Estimates, from a fitted model

For each compound: ML-estimated thermal conductivity κ [W m⁻¹ K⁻¹]; ML-estimated volume per atom [Å³]; ML-estimated highest phonon frequency [cm⁻¹]; ML-estimated Debye temperature [K]
NbCu3Se1.7S2.3: 2.84 21.1 416 271
Gd2Mg3Si3O12: 3.40 11.24 995 565
Sr3MgSi2P2O13: 1.83 12.28 1195 547
Cu3NbAs3Se [P-43m]: 7.0 19.82 312 269
Nd2Mn2O7 [Fd-3m]: 3.90 11.63 681 529
Zn3AlF9: 3.55 11.35 643 437
Ba4Hf3S10: 1.02 25.8 400 272
Ba9GdGa3Sb10: 0.70 35.9 195 183
BaSr3Ge2 [Pmc21]: 0.74 34.7 160 202
Cs6Ba2As2P2S13: 0.489 31.4 554 161
Cs2KHoF6: 1.14 20.8 450 229
K3AgTe2: 1.09 39.9 172 142
MnGe4Ru3O15: 6.5 11.47 847 480
Ga5O12Yb3: 5.9 11.39 772 507
Tm26Ru8In8.3Ag0.7: 3.28 24.3 206 208
Sr0.75Pb0.25O: 1.97 17.32 303 328
Sm2Gd2Tm2Si6O21 [C2/m]: 2.60 12.98 1048 461
Nb0.76Ti0.24CoSb [F-43m]: 6.8 17.31 289 360
TeCl2: 1.22 29.7 314 148
RbY(WO4)2: 2.81 13.50 921 315
Pb0.93Ge0.07S: 1.24 26.0 108 188
TeAgBiS: 0.398 25.9 228 162
CeOYS2: 1.81 20.5 447 314
IrB4 [Pnma]: 26.8 8.16 996 568